AsLaOZn (space group P4/nmm) by ML-DFT (r2SCAN) -> static permittivity 23.9
(100)-oriented lithium yttrium bromide surface (space group C2) by ML-RPBE -> adsorption energy of N by RPBE 2.41 eV